TlAg6O8(NO3) (space group Fmm2), (1 0 0)-oriented surface
functional: ML-r2SCAN
surface energy: 0.59 J/m2